Rough figures, taken from calculations and perturbed at random.

For the (+/0) CTL above the VBM for a substitutional Mg impurity at the Al site in corundum (alumina), the approximate PBE0 value is 0.60 eV.
The approximate DFT-r2SCAN functional places the maximum E_saddle among steps that move the dopant for Sn migration by the vacancy mechanism in Ta (Im-3m, bcc, on Ta's site, paired with a vacancy of Ta) at about 0.99 eV.
Result for the Sn-for-Ge substitution at plane 4, site 5 (1 Ge + 3 Si coordination) in wide sample 3 of the a-Ti₀.₅₀(Si,Ge)0.50-on-Si₀.₅Ge₀.₅ contact, approximate HSE06 + spin-orbit coupling level, electron SBH shift: 0.13 eV.
Going by approximate DFT-HSE06, the (-/3-) CTL above the VBM for the complex formed by a substitutional Ga impurity at the Al site and a substitutional Si impurity at the Al site in α-alumina (R-3c, no. 167) (remark: some electrons of Ga_Al–Si_Al(-3) may be the host's own) should be about 7.22 eV.
In approximate r²SCAN+rVV10, the work of separation W_sep associated with AgMg(110) on top of Ti-terminated Ti₅Si₃(10−11) (Mn5Si3 type) is 2.55 J/m².
